Estimates from a network trained on simulations for known or invented materials (not calculations)

ML-r2SCAN+rVV10 run on amorphous Ge70Zn25Ni5 oxide (remark: a learned potential made the glass) finished: density = 4.4 g/cm³
ML-r2SCAN+rVV10 run on melt-quenched amorphous Ge₃₃S₆₄Se₃ (remark: a learned potential made the glass) finished: density = 2.7 g/cm³
ML-r2SCAN+rVV10 run on melt-quenched amorphous 73.4SiO₂-26.6Ta₂O₅ (mol%) (remark: a learned potential made the glass) finished: density = 4.5 g/cm³
ML-r²SCAN run on a-Co₉₁P₇Ni₂ (remark: a learned potential made the glass) finished: density = 8.6 g/cm³
ML-r2SCAN+rVV10 run on melt-quenched amorphous 63.5WO₃-32.3MgO-4.2Ga₂O₃ (mol%) (remark: a learned potential made the glass) finished: density = 5.4 g/cm³
ML-r2SCAN+rVV10 run on melt-quenched amorphous Ge₄₆As₂₉Se₁₀Te₁₅ (remark: a learned potential made the glass) finished: density = 5.1 g/cm³
ML-r²SCAN run on melt-quenched amorphous B₇₃Ta₁₂Ni₁₅ (remark: a learned potential made the glass) finished: density = 8.0 g/cm³
ML-r²SCAN run on a-Ti₄₄Ta₅₆ (remark: a learned potential made the glass) finished: density = 11.4 g/cm³
ML-r2SCAN+rVV10 run on melt-quenched amorphous 76.3SiO₂-15.6B₂O₃-8.1HfO₂ (mol%) (remark: a learned potential made the glass) finished: density = 2.5 g/cm³
ML-r2SCAN+rVV10 run on amorphous Hf45Ta37Te18 oxide (remark: a learned potential made the glass) finished: density = 7.9 g/cm³
ML-r2SCAN+rVV10 run on amorphous Ga57Mg19Si18B6 oxide (remark: a learned potential made the glass) finished: density = 4.1 g/cm³
ML-r2SCAN+rVV10 run on amorphous In65Al23Ga9Ta3 oxide (remark: a learned potential made the glass) finished: density = 6.1 g/cm³
ML-r2SCAN+rVV10 run on amorphous La62Ti30Al8 oxide (remark: a learned potential made the glass) finished: density = 5.5 g/cm³
ML-r²SCAN run on a-Fe₈₀Ca₁₄Zr₆ (remark: a learned potential made the glass) finished: density = 6.1 g/cm³
ML-r2SCAN+rVV10 run on melt-quenched amorphous Ge₂₇Sb₈Se₆₅ (remark: a learned potential made the glass) finished: density = 4.4 g/cm³
ML-r2SCAN+rVV10 run on melt-quenched amorphous 32.4P₂O₅-37.2ZrO₂-24.8SiO₂-5.5Ta₂O₅ (mol%) (remark: a learned potential made the glass) finished: density = 3.5 g/cm³
ML-r2SCAN+rVV10 run on melt-quenched amorphous Sb₃₂Ge₆P₆₂ (remark: a learned potential made the glass) finished: density = 4.2 g/cm³
ML-r2SCAN+rVV10 run on melt-quenched amorphous Hf₀.₆Ba₀.₄O₀.₉₅₆N₀.₄₂₉ (remark: a learned potential made the glass) finished: density = 7.5 g/cm³
ML-r2SCAN+rVV10 run on amorphous Ge46As14Si40 (remark: a learned potential made the glass) finished: density = 4.5 g/cm³
ML-r2SCAN+rVV10 run on melt-quenched amorphous 39.9In₂O₃-30.8WO₃-29.4ZnO (mol%) (remark: a learned potential made the glass) finished: density = 6.8 g/cm³
ML-r²SCAN run on a-W₆₅Ni₃₅ (remark: a learned potential made the glass) finished: density = 16.3 g/cm³
ML-r2SCAN+rVV10 run on melt-quenched amorphous 62.1TiO₂-30.3Ta₂O₅-7.6Y₂O₃ (mol%) (remark: a learned potential made the glass) finished: density = 6.0 g/cm³
ML-r2SCAN+rVV10 run on melt-quenched amorphous 52BaO-48SiO₂ (mol%) (remark: a learned potential made the glass) finished: density = 4.3 g/cm³
ML-r²SCAN run on a-W₇₅Si₈P₁₇ (remark: a learned potential made the glass) finished: density = 15.8 g/cm³
ML-r2SCAN+rVV10 run on melt-quenched amorphous Si₀.₆B₀.₄O₀.₅₂₂N₀.₈₅₂ (remark: a learned potential made the glass) finished: density = 2.5 g/cm³
ML-r²SCAN run on a-Fe₈₂Ni₁₁Y₇ (remark: a learned potential made the glass) finished: density = 7.4 g/cm³
ML-r2SCAN+rVV10 run on melt-quenched amorphous 68.1B₂O₃-31.9BaO (mol%) (remark: a learned potential made the glass) finished: density = 3.1 g/cm³
ML-r2SCAN+rVV10 run on melt-quenched amorphous Hf₀.₅₇La₀.₂₁Al₀.₁₁Zr₀.₁₁O₀.₈₆₃N₀.₆₅₁ (remark: a learned potential made the glass) finished: density = 8.0 g/cm³
ML-r²SCAN run on a-Fe₅₅P₂₅Nb₂₀ (remark: a learned potential made the glass) finished: density = 7.3 g/cm³
ML-r2SCAN+rVV10 run on melt-quenched amorphous 51HfO₂·34TiO₂·11ZrO₂·4SiO₂ (remark: a learned potential made the glass) finished: density = 7.0 g/cm³
ML-r2SCAN+rVV10 run on amorphous As64Sb9Te27 (remark: a learned potential made the glass) finished: density = 5.3 g/cm³
ML-r2SCAN+rVV10 run on amorphous Si65Ni30Zr5 oxynitride with 19% N (remark: a learned potential made the glass) finished: density = 3.2 g/cm³